Approximate values from a learned model (not first-principles results).

SrPt₅Ag₇ (space group Imm2, No. 44) | ML-r2SCAN meta-GGA | imaginary part of the interband dielectric function at 3 eV 10.3
Ga₄Si (space group I4/m, No. 87) | ML-r2SCAN meta-GGA | imaginary part of the interband dielectric function at 3 eV 5.64
Ca2Sn3Pt (space group R-3m) | ML-r2SCAN meta-GGA | imaginary part of the interband dielectric function at 3 eV 11.1
MgTl₂S (space group R3m, No. 160) | ML-r2SCAN+rVV10 | imaginary part of the interband dielectric function at 3 eV 8.4
Y₂MgZn₇ (space group P4̄m2, No. 115) | ML-r2SCAN meta-GGA | imaginary part of the interband dielectric function at 3 eV 11.7
Ni3Zn5 (space group C2/c) | ML-r2SCAN meta-GGA | imaginary part of the interband dielectric function at 3 eV 12.9
Sc₆AlTe₂ (space group P6̄2m, No. 189) | ML-r2SCAN meta-GGA | imaginary part of the interband dielectric function at 3 eV 9.5
ScZrBi (space group I4/mmm, No. 139) | ML-r2SCAN+rVV10 | imaginary part of the interband dielectric function at 3 eV 12.6
LaCo₅ (space group P6/mmm, No. 191) | ML-r2SCAN meta-GGA | imaginary part of the interband dielectric function at 3 eV 15.1
Mg3Zr2TaN6 (space group R3m) | ML-r2SCAN meta-GGA | imaginary part of the interband dielectric function at 3 eV 4.40
ScPt₃Mg₅ (space group Cmcm, No. 63) | ML-r2SCAN meta-GGA | imaginary part of the interband dielectric function at 3 eV 8.5
AlPd₁₅ (space group Cmmm, No. 65) | ML-r2SCAN meta-GGA | imaginary part of the interband dielectric function at 3 eV 10.0
SrIrAl₂ (space group Cmcm, No. 63) | ML-r2SCAN meta-GGA | imaginary part of the interband dielectric function at 3 eV 6.83
HfVAl₂ (space group P4/mmm, No. 123) | ML-r2SCAN meta-GGA | imaginary part of the interband dielectric function at 3 eV 14.6
Sr₂RhTiO₆ (space group Fm3̄m, No. 225) | ML-r2SCAN meta-GGA | imaginary part of the interband dielectric function at 3 eV 2.76
Ge₂In₅Sn₅ (space group P1̄, No. 2) | ML-r2SCAN meta-GGA | imaginary part of the interband dielectric function at 3 eV 10.8
Sr₂AuAl₇ (space group P4̄m2, No. 115) | ML-r2SCAN meta-GGA | imaginary part of the interband dielectric function at 3 eV 17.7
HfTi₄Ir₅ (space group P4/mmm, No. 123) | ML-r2SCAN meta-GGA | imaginary part of the interband dielectric function at 3 eV 24.5
Mg₄Sn₇ (space group C2/m, No. 12) | ML-r2SCAN meta-GGA | imaginary part of the interband dielectric function at 3 eV 9.7
NbAlAgSn2Rh3 (space group Fm-3m) | ML-r2SCAN meta-GGA | imaginary part of the interband dielectric function at 3 eV 16.0
Sn4In5 (space group I4/mmm) | ML-r2SCAN meta-GGA | imaginary part of the interband dielectric function at 3 eV 5.68
La7Sn2B2IrAu2 (space group P-4) | ML-r2SCAN meta-GGA | imaginary part of the interband dielectric function at 3 eV 11.3
Sr₂Cu₄Ga₃Al (space group P4̄m2, No. 115) | ML-r2SCAN meta-GGA | imaginary part of the interband dielectric function at 3 eV 4.94
Sc₂Co₂Ga (space group Cmmm, No. 65) | ML-r2SCAN meta-GGA | imaginary part of the interband dielectric function at 3 eV 14.8
Zn₂NbCu (space group I4/mmm, No. 139) | ML-r2SCAN meta-GGA | imaginary part of the interband dielectric function at 3 eV 16.1
CaLa₅P₂ (space group Immm, No. 71) | ML-r2SCAN meta-GGA | imaginary part of the interband dielectric function at 3 eV 7.68
Ca₂TiCo₇P₆ (space group P1, No. 1) | ML-r2SCAN meta-GGA | imaginary part of the interband dielectric function at 3 eV 11.5
Mg₃Pt₁₂Sn (space group P4/mmm, No. 123) | ML-r2SCAN meta-GGA | imaginary part of the interband dielectric function at 3 eV 13.6
LaAlZn (space group I4/mmm, No. 139) | ML-r2SCAN meta-GGA | imaginary part of the interband dielectric function at 3 eV 11.5
SrRhGa (space group P4/nmm, No. 129) | ML-r2SCAN meta-GGA | imaginary part of the interband dielectric function at 3 eV 8.8
La2Zn3Al6 (space group P-62m) | ML-r2SCAN meta-GGA | imaginary part of the interband dielectric function at 3 eV 20.3
RuRhScSi (space group F4̄3m, No. 216) | ML-r2SCAN meta-GGA | imaginary part of the interband dielectric function at 3 eV 13.6